Estimates, from a fitted model

Hint: K₂Zn₂SbAs₃ has an ML-estimated phonon thermal conductivity of 1.65 W/(m K).
Figure 3. Structure of Zn₀.₉Ge₀.₁Co, whose ML-estimated phononic thermal conductivity is 9.5 W/(m K).
ML-estimated lattice thermal conductivity of VFe₂Te at 300 K: 8.7 W m⁻¹ K⁻¹